Machine-learning estimates for known or invented materials

* NaVTaS4 in Cm: ML-HSE06 estimated bandgap energy 0.81 eV